Output of a DFT surrogate for real and hypothetical materials (not calculations).

1. Ag₅Ni₂Cd₅(SO₄)₁₂(1 0 1̄) surface in P2/m: ML-r²SCAN surface energy σ 0.45 J m-2
2. Sr₂Rh₂Ga(1 1 0) surface in Immm: ML-r²SCAN surface energy σ 0.85 J m-2